A fitted model's guesses for materials that may not exist (not simulated directly)

compound  functional  remark  result
amorphous 75.8HfO2–19.3La2O3–5Al2O3 (mol%)  ML-r²SCAN+rVV10  a learned potential made the glass  density 7.95 g/cm³
P-4m2 AlGaAs2(100) [zincblende (110)] on Fd-3m C(100), fit 2  ML-r²SCAN+rVV10 with HSE06 band edges  -  valence offset (film less substrate) 0.01 eV